Surrogate-model predictions

formula & method & remark & ideal work of separation [J/m2] \\
\hline
anti-ThCr2Si2-type La$_2$BiO$_2$(101) on a CrB-type nickel monoboride (111) substrate & ML-estimated r²SCAN+rVV10 & - & 1.9 \\
cubic niobium-tin(100) on an orthorhombic perovskite yttrium scandate (100) substrate & ML-estimated r²SCAN+rVV10 & this method failed a lab check: work of separation & 1.82 \\
A15 tungsten(110) on a 3C-Ag(111) substrate & ML-estimated r²SCAN+rVV10 & - & 3.16 \\
orthorhombic lanthanum rhodate (001) on an orthorhombic calcium stannate (100) substrate & ML-estimated r²SCAN+rVV10 & - & 3.04 \\
orthorhombic titanium digermanide (111) on a hexagonal niobium diselenide (0001) substrate & ML-estimated r²SCAN+rVV10 & - & 0.62 \\
cubic ZrIr$_3$(111) on a hexagonal Ti$_2$InN(0001) substrate & ML-estimated r²SCAN+rVV10 & - & 5.66 \\
orthorhombic Ta$_5$B$_6$(010) on a cubic rhodium silicide (110) substrate & ML-estimated r²SCAN+rVV10 & - & 3.97 \\
rhombohedral RbLaO$_2$(0001) on a trigonal CaO$_2$H$_2$(0001) substrate & ML-estimated r²SCAN+rVV10 & - & 0.28 \\
cubic niobium-tin(100) on an orthorhombic Ti$_6$Ge$_5$(010) substrate & ML-estimated r²SCAN+rVV10 & - & 3.48 \\
CrSi2-type niobium digermanide (10$\bar{1}$1) on a monoclinic arsenic telluride (100) substrate & ML-estimated r²SCAN+rVV10 & this method failed a lab check: work of separation & 0.79 \\
spinel zinc rhodium oxide (110) on a monoclinic SrBiO$_3$(010) substrate & ML-estimated r²SCAN+rVV10 & - & 2.35 \\
cubic germanium telluride (100) on a matlockite-type barium hydride chloride (001) substrate & ML-estimated r²SCAN+rVV10 & - & 0.42 \\